Output of a DFT surrogate for known or invented materials (not first-principles results):

Crystal, Space group, System, Method, Remark, Result
Na4Hf3Be8, R-3m, -, ML-r²SCANh, -, predicted energy gap 0.00 eV
LiBa2CuP2, P-6m2, -, ML-r²SCAN, -, predicted energy gap 0.56 eV
La2W3O12, C2/c, "neutral O vacancy, O-rich", ML-r²SCAN, -, formation energy E_f 4.99 eV
Al4PAs3, P-43m, "Te on P's site, in the growth that favours it most", ML-r²SCAN+rVV10 with HSE06 band edges, further charges may be stable, formation energy for EF in the middle of the band gap 0.12 eV
crystalline NbVC2 on amorphous Al2O3, -, -, ML-r²SCAN, a learned potential made the glass; this method failed a lab check, "effective gate work function φm,eff 4.21 eV"
In (101) coating on ZrC (110) (rock salt structure), -, -, ML-r²SCAN+rVV10, this method failed a lab check, separation work 2.73 J/m²
SrCa6Nb4O14, Pbcm, -, "ML-HSE06, on the structure from r²SCAN+rVV10", -, HSE06 electronic dielectric constant 5.75
CrPd12Bi3, P4/mmm, -, ML-r²SCAN, -, Drude plasma energy ħΩ_p 2.42 eV
amorphous lanthanum yttrium tellurium zirconium oxide (La0.66Y0.27Te0.04Zr0.03O1.535), -, -, ML-r²SCAN+rVV10, a learned potential made the glass, formation energy per atom (E_form) -3.63 eV atom⁻¹
amorphous SiO2–HfO2 dielectric stack incorporating a layer of Nb–U–O with cation fractions of 75% Nb and 25% U, -, -, ML-r²SCAN, a learned potential made the glass; this method failed a lab check; the HfO2 is largely crystalline, change in threshold voltage -0.259 V
CuTeF6, Cc, "(11-2) facet, from the bulk band edges", ML-r²SCAN+U, -, E_vac − E_VBM 7.94 eV
Pnma Cs2S (001)/P6_3/mmc MoTe2 (0001), -, -, ML-r²SCAN+rVV10, this method failed a lab check, ideal work of separation (W_sep) 0.24 J/m²
"a-Co-C (42 at.% C, balance Co, density 2.539 g/cm³)", -, -, ML-r²SCAN+rVV10, a learned potential made the glass, Young's modulus 259 GPa
a-Sr22.1Si13.3La10.6O33N21.1, -, -, ML-r²SCAN, a learned potential made the glass, predicted band gap including tail states 2.25 eV
K4CrO5, I4, "neutral vacancy on the O sublattice (V_O), O-rich", ML-r²SCAN, -, formation energy E_f 1.85 eV
AlN (0001) contacted by Rh2Si, -, -, ML-r²SCAN with HSE06 band edges, this method failed a lab check, n-SBH 2.70 eV